# Estimates from a network trained on simulations for materials that may not exist (not first-principles results)

[ML-HSE06+SOC] junction between Si0.28125Ge0.71875 and Al0.0625Ga0.9375As0.6875P0.125Sb0.1875 grown on Ge(001) (remark: this method failed a lab check): VBM of Si0.28125Ge0.71875 relative to Al0.0625Ga0.9375As0.6875P0.125Sb0.1875 = 0.2 eV
[ML-HSE06+SOC] In0.125Ga0.875As/Hg0.1875Cd0.8125S on InP(110) (remark: this method failed a lab check): VBM of In0.125Ga0.875As relative to Hg0.1875Cd0.8125S = 1.3 eV
[ML-HSE06+SOC] junction between Al0.0625Ga0.9375As0.5Sb0.5 and In0.1875Al0.8125As grown on InP(001) (remark: this method failed a lab check): VBM of Al0.0625Ga0.9375As0.5Sb0.5 relative to In0.1875Al0.8125As = 0.7 eV
[ML-HSE06+SOC] junction between In0.25Al0.75As0.875Sb0.125 and Hg0.4375Cd0.5625Se grown on GaSb(001) (remark: this method failed a lab check): VBM of In0.25Al0.75As0.875Sb0.125 relative to Hg0.4375Cd0.5625Se = 0.5 eV